# Predictions of a model fitted to DFT (not calculations)

* K2Cr2O7 (Pmm2): ML-DFT (r2SCAN) total (electronic + ionic) dielectric constant 6.10
* (5-4-13) BaHf4(PO4)6 surface (R-3), from the bulk band edges: ML-hybrid DFT (HSE06) E_vac − E_VBM 8.90 eV
* (10-11) Mn3Co12B4 surface (R32): an ML model of the study of adsorption in HSE06 (starting from r²SCAN+rVV10's structures) adsorption energy E_ads of O at the HSE06 level -0.68 eV
* Ca2MgAs2 (Cmc21), O on As's site: ML-hybrid DFT (HSE06) (remark: further charges may be stable) (0/-1) CTL above the VBM 1.76 eV
* (115) Mg2Ag surface (Fmmm): ML-DFT (r2SCAN) vacuum work function 3.93 eV
* Nb2MnRu (P4/mmm): ML-DFT (r2SCAN) Drude plasma frequency 4.51 eV
* MnZrO3 (P63cm): ML-hybrid DFT (HSE06) electronic part of the relative permittivity (εel) 4.31
* Ag2SrGeTe4 (Pmn21), Ag vacancy hopping, ion charge: 1, path: the easiest: ML-HSE06 on a learned potential's paths diffusion barrier 0.46 eV